{"compound": "Pb₀.₅Ba₀.₅SnO₃/SrHfO₃ heterojunction grown on KNbO₃(001)", "method": "an ML model of a dielectric-dependent hybrid + SOC", "remark": "this method failed a lab check", "valence-band edge of the first layer above that of the second layer [eV]": 0.56}
{"compound": "β-Al₁.₅In₀.₂₅Ga₀.₂₅O₃/β-Ga₀.₇₅Al₁.₂₅O₃ heterojunction grown on β-Al₀.₅In₀.₂₅Ga₁.₂₅O₃(001)", "method": "an ML model of a dielectric-dependent hybrid + SOC", "remark": "this method failed a lab check", "valence-band edge of the first layer above that of the second layer [eV]": -0.08}